# Neural-network predictions for real and hypothetical materials

When the (0001) surface plane of rubidium tantalate in R3m, rhombohedral is calculated with ML-RPBE, the adsorption energy of C by RPBE is 4.80 eV. We ran ML-r²SCAN+rVV10 with HSE06 band edges on the tetragonal SnO(001)/orthorhombic TaVO5(100) heterojunction and found that its valence offset (film less substrate) is 3.41 eV. We ran ML-r2SCAN on the (10-11) surface plane of NaGe6Sb2As4 in P6_3/mmc, hexagonal and found that its work function is 4.51 eV. We ran ML-HSE06 on BiNpO4 in R-3m, rhombohedral and found that its predicted band gap is 2.39 eV. We ran ML-r2SCAN on a largely disordered Tl gate on Al2O3, interfacial oxygen 2 nm⁻² (remark: a learned potential made the glass) and found that its unrelaxed work of separation is 1.52 J/m². We ran ML-r²SCAN+rVV10 on a bilayer of TaO2Br (remark: this method failed a lab check) and found that its work of separation is 0.263 J/m². We ran ML-r2SCAN on a W3Nb gate on HfSiO4, interfacial oxygen 7 nm⁻² (remark: a learned potential made the glass) and found that its unrelaxed work of separation is 1.63 J/m². When the point defect F(O) in sodium dipotassium citrate in P-1, triclinic is calculated with ML-DD-RSH-CAM (remark: further charges may be stable), the transition level above valence band (+1/0) is 5.09 eV.